Machine-learning estimates, not calculations

When Pt occupying one Si site paired with one Si atom in an interstitial position at nearest-neighbour distance in Si-I is calculated with ML-HSE06, the energy gain upon Pt_Si(0) + Si_i(+1) → Pt_Si–Si_i(+1) is 2.32 eV. When substitutional Na on the Zn sublattice beside substitutional Mg on the Zn sublattice in sphalerite ZnTe is calculated with ML-HSE06, the binding energy of the 0 complex is 0.06 eV. We ran estimated HSE06 on Ti substituting for In in the first coordination shell of the O_In substitutional defect in bixbyite In2O3 and found that its energy gain upon O_In(0) + Ti_In(+1) → O_In–Ti_In(+1) is 0.57 eV. When Ge on Al's site next to Ni on Al's site in theta-Al2O3 is calculated with estimated HSE06, the binding energy (positive if they attract) (Ge_Al(+1) + Ni_Al(+1) → Ge_Al–Ni_Al(+2)) is -0.67 eV. When a complex of In at a Sn site and P replacing an O atom in tetragonal rutile SnO2 is calculated with ML-HSE06, the pair binding energy (In_Sn(0) + P_O(+5) → In_Sn–P_O(+5)) is 2.62 eV. When S on N's site next to Sc on Si's site in sinoite (Si2N2O) is calculated with ML-estimated HSE06, the defect-pair binding energy for S_N(-1) + Sc_Si(-1) → S_N–Sc_Si(-2) is -0.24 eV. When scandium replacing a magnesium atom next to interstitial nitrogen in MgO in Fm-3m is calculated with ML-estimated HSE06, the binding energy (positive if they attract) (between neutral defects) is 4.06 eV. We ran ML-estimated HSE06 on a Cr interstitial next to a Cu atom at an interstitial site in monoclinic HfO2 and found that its charge-conserving binding energy for Cr_i(0) + Cu_i(+1) → Cr_i–Cu_i(+1) is 0.53 eV. We ran ML-HSE06 on a complex of B in place of one Si atom and Mg on the C site in 3C-SiC in F-43m and found that its reaction energy gain for B_Si(-1) + Mg_C(-1) → B_Si–Mg_C(-2) is 1.06 eV. We ran surrogate HSE06 on the 1NN complex of In at a site normally held by Zr with an extra Mn atom between lattice sites in Hf0.5Zr0.5O2 in hafnia's polar orthorhombic form, with Hf and Zr in alternate (001) planes and found that its binding energy (positive if they attract) (In_Zr(-1) + Mn_i(-1) → In_Zr–Mn_i(-2)) is 0.08 eV. We ran ML-HSE06 on Li on Al's site next to interstitial N in wurtzite AlN in P63mc and found that its pair binding energy (Li_Al(-2) + N_i(+1) → Li_Al–N_i(-1)) is 2.4 eV. We ran ML-estimated HSE06 on the first-neighbour pair formed by the O vacancy and the In_Y substitutional defect in bixbyite Y2O3 and found that its binding energy (positive if they attract) (In_Y(0) + v_O(0) → In_Y–v_O(0)) is 0.97 eV. When a single Na atom replacing Zr paired with the Al-on-Zr substitution at nearest-neighbour distance in monoclinic ZrO2 is calculated with estimated HSE06, the binding energy, neutral complex from neutral partners is 1.87 eV. When a complex of a phosphorus atom occupying an oxygen site and a beryllium atom at an interstitial site in bixbyite Sc2O3 is calculated with ML-estimated HSE06, the association energy for P_O(-1) + Be_i(+2) → P_O–Be_i(+1) is 1.43 eV. We ran ML-predicted HSE06 on a complex of substitutional oxygen on the selenium sublattice and a K_i interstitial in zinc-blende ZnSe in F-43m and found that its binding energy evaluated at mid-gap is 0.2 eV. When S on the O site beside C substituting for Be in bromellite (BeO) is calculated with surrogate HSE06, the neutral-state association energy is 1.74 eV. When a complex of titanium substituting for germanium and interstitial lithium in alpha-quartz GeO2 in P3121 is calculated with estimated HSE06, the binding energy of the -1 complex is 0.51 eV. We ran ML-HSE06 on Ga at a site normally held by O immediately neighbouring Sc on the Sn sublattice in litharge-type SnO and found that its complex binding energy, Ga_O(+3) + Sc_Sn(-1) → Ga_O–Sc_Sn(+2) is 1.33 eV. When Ta replacing an In atom beside Ge at a Zn site in InGaZnO4 in P2/m (an ordered alloy) is calculated with ML-predicted HSE06, the energy lowering upon pairing, Ge_Zn(+2) + Ta_In(+2) + 2 e⁻ → Ge_Zn–Ta_In(+2) is -0.86 eV. When the first-neighbour pair formed by one Nb atom in place of a host Zn atom and Ti substituting for Zn in wurtzite ZnO is calculated with surrogate HSE06, the charge-neutral pair binding energy is -0.35 eV. We ran ML-estimated HSE on Be on Ga's site next to interstitial vanadium (V, which isn't a vacancy) in zinc-blende GaP in F-43m and found that its binding energy (positive if they attract) (Be_Ga(-1) + vanadium_i(+1) → Be_Ga–vanadium_i(0)) is 0.76 eV. When substitutional Si on the In site next to Ag occupying one In site in zinc-blende InP is calculated with ML-estimated HSE06, the charge-conserving binding energy for Ag_In(-2) + Si_In(+1) → Ag_In–Si_In(-1) is 0.64 eV. When the first-neighbour pair formed by one Nb atom in place of a host Mo atom and a single Re atom replacing Mo in 2H-MoS2 in P63/mmc is calculated with ML-estimated HSE06, the fixed-charge binding energy for Nb_Mo(-1) + Re_Mo(0) → Nb_Mo–Re_Mo(-1) is -0.07 eV. We ran ML-predicted HSE06 on the first-neighbour pair formed by N on the B sublattice and a single Ag atom replacing B in h-BN in P63/mmc and found that its binding energy (Fermi level at the conduction band's bottom) is 0.73 eV. When one N atom in an interstitial position directly beside Na substituting for Ga in zinc-blende GaAs in F-43m is calculated with ML-estimated HSE06, the E_B (neutral) is 1.26 eV. When Sb substituting for Si and As on the O sublattice on neighbouring sites in hafnon (HfSiO4) is calculated with estimated HSE06, the pair binding energy at total charge +3 is 0.07 eV. We ran ML-HSE06 on Nb on Ga's site next to Si on N's site in wurtzite GaN in P63mc and found that its neutral binding energy is 2.28 eV. When the K_In-Mo_Ga complex in In0.5Ga0.5As, with In and Ga in alternate (001) planes (the real alloy is mostly random) is calculated with estimated HSE06, the pair binding energy (K_In(-2) + Mo_Ga(+1) → K_In–Mo_Ga(-1)) is 0.51 eV. When the 1NN complex of Fe on the Ti sublattice with a single Ba atom replacing Sr in tetragonal SrTiO3 is calculated with ML-estimated HSE06, the complex binding energy for total charge +1 is -0.05 eV. When the Si monovacancy as a nearest neighbour of Ca substituting for Si in α-quartz SiO2 is calculated with ML-HSE06, the binding energy (positive if they attract) (Ca_Si(0) + v_Si(0) → Ca_Si–v_Si(0)) is 4.19 eV. We ran surrogate HSE06 on a complex of a vacancy on the B sublattice and Al on the B sublattice at nearest-neighbour separation in cubic BAs in F-43m and found that its association energy for Al_B(0) + v_B(-1) → Al_B–v_B(-1) is 0.56 eV. When As on Ga's site next to interstitial H in beta-Ga2O3 is calculated with ML-estimated HSE06, the binding energy (positive if they attract) (Fermi level at the host's own trapped hole's level) is -0.62 eV.